These notes report only estimates from a machine-learned model of what the named methods would give, not calculations or measurements. Some random noise has been added.

The interfacial work of separation (both surfaces relaxed, impurity retained by the one that binds it more strongly) for RuAl(110) on ZrO2(111) (baddeleyite structure) with 2.0 atoms of S per square nanometre trapped beneath the film (remark: not checked against measurements), according to ML-estimated r2SCAN, is about 0.7 J/m2.
In this work, the best-site segregation energy (interface minus semiconductor interior) for the N_i defect at the Si(111) face beneath a layer of Ni3Ge (Cu3Au type) (remark: an idealized interface) at the ML-estimated r2SCAN level is -2.7 eV.
Our ML-estimated HSE06 estimate of the binding energy (separated minus paired, all defects neutral) for the nearest-neighbour configuration of a single F interstitial and As occupying one C site in 3C-SiC is 2.42 eV.
Result for one W atom in an interstitial position directly beside interstitial Fe in crystalline InGaZnO4, with Ga and Zn ordered in rows, ML-estimated HSE06 level, binding energy (neutral pair relative to its separate neutral parts, positive if bound): 1.23 eV.
Next is Ga occupying one Si site at an interface site in the V3Ge/SiGe(110) stack (remark: an idealized interface), where ML-estimated r2SCAN puts the interface segregation energy at -0.40 eV.
Evaluating the separation energy per unit area (after relaxation, impurity kept on the side that minimizes the energy) for baddeleyite-type ZrO2(001) covered first with B at a coverage of 0.60 ML and then with Ni(111) (remark: not checked against measurements) with ML-estimated r2SCAN gives 1.77 J/m2.
The ML-estimated r2SCAN dopant segregation energy for one Cu atom in an interstitial position where Zr3Si2 meets Ge(110) (remark: an idealized interface) is -2.0 eV.
The ML-estimated r2SCAN result for the impurity-modified work of separation of an overlayer of Mg(0001) on HfO2(-111) (baddeleyite structure) with B at a dose of 1.4e15 cm^-2 at the buried interface (remark: not checked against measurements) is 0.89 J/m2.
For the Ta interstitial immediately neighbouring the S-on-O substitution in tetragonal SrTiO3, the ML-estimated HSE06 pair binding strength (energy by which the neutral pair lies below its separate neutral constituents) is 0.8 eV.
This section concerns a complex of substitutional Ta on the Si site and interstitial Ru at nearest-neighbour separation in SiGe, ordered as zinc blende (the real alloy is random), whose binding energy (energy released when two neutral defects form a neutral pair) in ML-estimated HSE06 is 1.63 eV.
For interstitial vanadium with one Na atom in place of a host Ce atom as its nearest neighbour in fluorite CeO2 (remark: all defects neutral), the pairwise binding energy expected from ML-estimated HSE06 is 4.87 eV.
Density functional theory with ML-estimated HSE06 puts the pair dissociation energy (energy needed to split the neutral pair into isolated neutral defects) for O substituting for Si as a nearest neighbour of substitutional Na on the Si site in SiGe (F-43m) at 2.5 eV.
For the relaxed film-substrate work of separation for the NiAl(110)-on-HfSi2(101) (C49 structure) interface carrying Cr at 14.0 atoms per nm² (remark: this method has passed no lab check, and failed one on pairs that react), the ML-estimated r2SCAN+rVV10 value is 3.7 J/m².
The binding energy (energy released when two neutral defects form a neutral pair) that ML-estimated HSE06 assigns to the 1NN complex of Pd on the Ge sublattice with substitutional Al in germanium is about 0.5 eV.
Method: ML-estimated r2SCAN+rVV10; property: impurity-modified work of separation; structure: an overlayer of Cu(111) on N-ended tungsten carbide-type TaN(10-12) with F at 5.8 atoms per nm² at the buried interface (remark: this method has passed no lab check, and failed one on pairs that react); value: 0.56 J/m².
Within ML-estimated r2SCAN, the energy of segregation (dopant at the optimal interface site minus dopant in the semiconductor) for an interface between ScIn3 (relaxed from COD 1539387) and Si(001) containing a substitutional Se atom (remark: an idealized interface) comes to -2.56 eV.
